Calculated results with some random noise added

crystal, space group, case, functional, remark, result
zircon (ZrSiO4), -, O monovacancy adjacent to the P-on-Si substitution, approximate HSE06, -, ε(-1/-3) above the valence band maximum 5.19 eV
wurtzite AlN, -, Ga substituting for Al next to C substituting for N, approximate HSE06, C_N–Ga_Al(+5) may not be converged, +5/+1 thermodynamic level (from VBM) 0.78 eV
alpha-quartz SiO2, P3221, N on the O site beside As substituting for Si, approximate HSE06, the host may rearrange around As_Si–N_O(-2), "0/-2 level, VBM-referenced 6.01 eV"
4H-SiC, -, Ga replacing a Si atom paired with a vacant Si site, approximate HSE06, Ga_Si–v_Si can rearrange into a lower defect, -2/-3 ionization level above the VBM 3.24 eV
rutile GeO2, P42/mnm, Ga substituting for Ge next to the N-on-O substitution, approximate HSE06, -, ε(-1/-2) referenced to the valence band edge 2.6 eV
baddeleyite-type HfO2, -, Lu_Hf-Ti_Hf complex, approximate HSE06, -, thermodynamic +1/0 level above the valence band 0.48 eV
cubic GaAs, -, N on As's site next to N on As's site, approximate HSE06, at or just beyond a band edge in HSE06, transition level above valence band (0/-2) 1.35 eV
wurtzite GaN, -, "B substituting for Ga next to an extra, interstitial N atom", approximate HSE06, -, transition level above valence band (0/-1) 2.59 eV
"Hf0.5Zr0.5O2 in hafnia's polar orthorhombic form, with Hf and Zr in alternate (001) planes", -, Mg substituting for Hf immediately neighbouring substitutional W on the Hf site, approximate HSE06, -, thermodynamic 0/-1 level above the valence band 3.28 eV
"hafnon, HfSiO4", -, substitutional Si on the Hf site and the Si_Hf substitutional defect side by side, approximate HSE06, -, E(+3/+2) − E_VBM -0.04 eV
alpha-Al2O3, R-3c, Hf substituting for Al beside substitutional Ge on the Al sublattice, approximate HSE06, -, thermodynamic charge transition level (0/-1) from the valence band 6.85 eV
Cu2O, Pn-3m, N on O's site next to a vacancy of Cu, approximate HSE06, -, transition level above valence band (0/-1) 0.09 eV
cubic BN, -, nearest-neighbor pair of a H_i interstitial and a C_N substitution, approximate HSE06, -, E(0/-2) − E_VBM 5.3 eV
m-ZrO2, -, Nb_Zr-Si_Zr complex, approximate HSE06, -, transition level for +1/0 relative to the VBM 4.06 eV
silicon, -, first-neighbour pair formed by the Zn-on-Si substitution and the P-on-Si substitution, approximate HSE06, -, 0/-1 ionization level above the VBM 0.31 eV
diamond, -, nearest-neighbor pair of a C_i interstitial and S replacing a C atom, approximate HSE06, the host may rearrange around S_C–C_i(0), thermodynamic +1/0 level above the valence band 0.26 eV
rutile TiO2, P42/mnm, Nb on Ti's site next to a vacancy of Ti, approximate HSE06, sensitive to the host's soft mode; the host may rearrange around Nb_Ti–v_Ti(+1), transition level for +1/-3 relative to the VBM 1.32 eV